## Sr12Zr11ScN17 (Aem2)
ML-r2SCAN meta-GGA results
resistivity at 300 K: 40 μΩ cm

## Pm-3m TbZn(110) on I4/mmm Ca4As2O(001)
ML-r2SCAN+rVV10 with HSE06 band edges results
remark: this method failed a lab check; 4f levels left out
electron barrier: 0.2 eV

## monoclinic Ca7Ir4O15 (P2_1)
ML-HSE06 hybrid DFT results
estimated band gap: 1.1 eV

## hexagonal NaLiC12(11-20) surface (P-6m2)
ML-r2SCAN meta-GGA results
surface energy: 2.0 J/m²